junction between Ga0.8125In0.1875As and In0.0625Al0.9375As0.125P0.875 on a (001) GaAs substrate / ML-HSE06 with spin–orbit coupling (remark: this method failed a lab check) / conduction-band offset (second layer minus the first layer): -0.02 eV
junction between In0.0625Al0.125Ga0.8125As0.3125P0.6875 and In0.375Al0.625As0.75P0.25 on a (001) InP substrate / ML-HSE06 with spin–orbit coupling (remark: this method failed a lab check) / conduction-band offset (second layer minus the first layer): 0.29 eV
In0.875Ga0.125As/InAs0.75P0.25 on GaSb(001) / ML-HSE06 with spin–orbit coupling (remark: this method failed a lab check) / conduction-band offset (second layer minus the first layer): 0.12 eV
junction between GaSb0.8125As0.1875 and In0.6875Al0.3125As0.5P0.5 on a (001) InP substrate / ML-HSE06 with spin–orbit coupling (remark: this method failed a lab check) / conduction-band offset (second layer minus the first layer): -0.21 eV
junction between cadmium selenide and Hg0.25Zn0.75Se0.1875Te0.8125 on a (001) ZnTe substrate / ML-HSE06 with spin–orbit coupling (remark: this method failed a lab check) / conduction-band offset (second layer minus the first layer): 0.61 eV
AlP/In0.125Al0.75Ga0.125P0.8125Sb0.1875 on GaAs(001) / ML-HSE06 with spin–orbit coupling (remark: this method failed a lab check) / conduction-band offset (second layer minus the first layer): 0.31 eV
junction between In0.125Ga0.875As0.6875P0.3125 and Al0.375In0.625P on a (110) GaAs substrate / ML-HSE06 with spin–orbit coupling (remark: this method failed a lab check) / conduction-band offset (second layer minus the first layer): 0.16 eV
GaAs0.375Sb0.625/In0.8125Al0.125Ga0.0625As0.75Sb0.25 on CdSe(110) / ML-HSE06 with spin–orbit coupling (remark: this method failed a lab check) / conduction-band offset (second layer minus the first layer): -0.21 eV
junction between In0.5Ga0.5P0.125Sb0.875 and Al0.125In0.875As on a (001) GaSb substrate / ML-HSE06 with spin–orbit coupling (remark: this method failed a lab check) / conduction-band offset (second layer minus the first layer): -0.54 eV
In0.25Al0.75P/GaAs0.5P0.5 on GaSb(001) / ML-HSE06 with spin–orbit coupling (remark: this method failed a lab check) / conduction-band offset (second layer minus the first layer): -0.19 eV
junction between Al0.6875In0.3125P and CdS0.375Se0.375Te0.25 on a (110) GaSb substrate / ML-HSE06 with spin–orbit coupling (remark: this method failed a lab check) / conduction-band offset (second layer minus the first layer): -0.24 eV
junction between Cd0.9375Zn0.0625Te and Al0.875Ga0.125As0.1875Sb0.8125 on a (001) GaSb substrate / ML-HSE06 with spin–orbit coupling (remark: this method failed a lab check) / conduction-band offset (second layer minus the first layer): 0.38 eV
junction between Ge0.6875Si0.3125 and Sn0.0625Ge0.9375 on a (001) GaP substrate / ML-HSE06 with spin–orbit coupling (remark: this method failed a lab check) / conduction-band offset (second layer minus the first layer): -0.05 eV
In0.75Al0.25As0.3125P0.125Sb0.5625/Hg0.3125Mg0.6875S0.0625Se0.125Te0.8125 on MgSe0.1875Te0.8125(110) / ML-HSE06 with spin–orbit coupling (remark: this method failed a lab check) / conduction-band offset (second layer minus the first layer): 0.52 eV
junction between Al0.375In0.625P and Al0.75In0.25As on a (001) AlSb substrate / ML-HSE06 with spin–orbit coupling (remark: this method failed a lab check) / conduction-band offset (second layer minus the first layer): 0.06 eV
junction between indium antimonide and Al0.1875In0.8125Sb on a (001) In0.75Ga0.25Sb substrate / ML-HSE06 with spin–orbit coupling (remark: this method failed a lab check) / conduction-band offset (second layer minus the first layer): 0.20 eV
junction between AlP0.125As0.875 and Al0.5Ga0.5As0.375Sb0.625 on a (001) GaP substrate / ML-HSE06 with spin–orbit coupling (remark: this method failed a lab check) / conduction-band offset (second layer minus the first layer): 0.06 eV
Al0.8125Ga0.1875P/Al0.25Ga0.75As on GaAs(001) / ML-HSE06 with spin–orbit coupling (remark: this method failed a lab check) / conduction-band offset (second layer minus the first layer): 0.43 eV
junction between In0.125Al0.375Ga0.5N and Ga0.9375Al0.0625N on a (0001) GaN substrate / ML-HSE06 with spin–orbit coupling (remark: this method failed a lab check) / conduction-band offset (second layer minus the first layer): 0.02 eV
junction between Ga0.25In0.75P and aluminum arsenide on a (001) GaSb substrate / ML-HSE06 with spin–orbit coupling (remark: this method failed a lab check) / conduction-band offset (second layer minus the first layer): 0.34 eV
junction between InSb0.0625As0.9375 and GaSb0.625P0.375 on a (110) In0.77Ga0.23P substrate / ML-HSE06 with spin–orbit coupling (remark: this method failed a lab check) / conduction-band offset (second layer minus the first layer): 0.80 eV
junction between Zn0.6875Mg0.3125S0.125Se0.875 and germanium on a (001) Si0.8125Ge0.1875 substrate / ML-HSE06 with spin–orbit coupling (remark: this method failed a lab check) / conduction-band offset (second layer minus the first layer): 0.00 eV
junction between Ga0.9375In0.0625As and In0.125Ga0.875As0.5625P0.4375 on a (001) GaAs substrate / ML-HSE06 with spin–orbit coupling (remark: this method failed a lab check) / conduction-band offset (second layer minus the first layer): 0.19 eV
junction between Ge0.15625Si0.84375 and Al0.6875In0.3125As on a (001) GaAs substrate / ML-HSE06 with spin–orbit coupling (remark: this method failed a lab check) / conduction-band offset (second layer minus the first layer): 0.65 eV
GaP0.4375Sb0.5625/In0.5Al0.4375Ga0.0625As0.875Sb0.125 on GaSb(001) / ML-HSE06 with spin–orbit coupling (remark: this method failed a lab check) / conduction-band offset (second layer minus the first layer): -0.15 eV
junction between gallium antimonide and Cd0.875Mg0.125S0.8125Se0.1875 on a (110) InAs substrate / ML-HSE06 with spin–orbit coupling (remark: this method failed a lab check) / conduction-band offset (second layer minus the first layer): -0.67 eV
junction between Hg0.5625Mg0.4375S0.5625Te0.4375 and Hg0.5Zn0.5S0.9375Se0.0625 on a (001) Ge substrate / ML-HSE06 with spin–orbit coupling (remark: this method failed a lab check) / conduction-band offset (second layer minus the first layer): -0.22 eV
junction between Hg0.3125Mg0.6875Se0.1875Te0.8125 and magnesium telluride on a (001) CdTe substrate / ML-HSE06 with spin–orbit coupling (remark: this method failed a lab check) / conduction-band offset (second layer minus the first layer): 1.09 eV
In0.4375Ga0.5625P0.3125Sb0.6875/In0.875Al0.125As on AlP0.0625Sb0.9375(001) / ML-HSE06 with spin–orbit coupling (remark: this method failed a lab check) / conduction-band offset (second layer minus the first layer): -0.42 eV
junction between AlP0.6875As0.3125 and In0.125Al0.125Ga0.75P on a (001) GaAs substrate / ML-HSE06 with spin–orbit coupling (remark: this method failed a lab check) / conduction-band offset (second layer minus the first layer): 0.31 eV
junction between Ga0.75In0.25N and Ga0.6875Al0.3125N on a (10−10) ZnO substrate / ML-HSE06 with spin–orbit coupling (remark: this method failed a lab check) / conduction-band offset (second layer minus the first layer): 0.85 eV
junction between Al0.75Ga0.25As0.375P0.4375Sb0.1875 and Al0.75Ga0.25As0.625P0.375 on a (001) GaAs substrate / ML-HSE06 with spin–orbit coupling (remark: this method failed a lab check) / conduction-band offset (second layer minus the first layer): -0.03 eV